Machine-learning estimates, not calculations

With ML-predicted HSE06, we obtain for the Re_Al-Ni_i pair in wurtzite AlN a binding energy for E_F pinned at mid-gap of 0.68 eV.
Calculations on Ge replacing an Al atom paired with Li substituting for Al in sapphire (Al2O3) with ML-HSE06 yield a fixed-charge binding energy for Ge_Al(+1) + Li_Al(+1) → Ge_Al–Li_Al(+2) of 0.03 eV.
With surrogate HSE06, we obtain for the Y_Hf-Li_i pair in monoclinic HfO2 [P21/c] a binding energy of the -1 complex of 0.17 eV.
With estimated HSE06, we obtain for Ag replacing a Si atom next to substitutional N on the Si sublattice in 3C-SiC [F-43m] a fixed-charge binding energy (q = 0) of 1.4 eV.
With surrogate HSE06, we obtain for a complex of Ge on the Si site and Se at an O site in α-quartz SiO2 a binding energy (positive if they attract) (between neutral defects) of 0.53 eV.
With estimated HSE06, we obtain for Se at a site normally held by Si as a nearest neighbour of one Co atom in an interstitial position in diamond cubic Si [Fd-3m] an energy released by the reaction Se_Si(0) + Co_i(0) → Se_Si–Co_i(0) of 0.63 eV.
Calculations on a complex of copper at a carbon site and interstitial potassium in diamond with ML-HSE06 yield an energy lowering upon pairing, Cu_C(0) + K_i(+1) → Cu_C–K_i(+1) of 1.66 eV.